Surrogate-model predictions

1. 3C-SiC, Vac_Si-mediated Lu_Si diffusion, triply positive: ML-predicted r²SCAN migration barrier 5.73 eV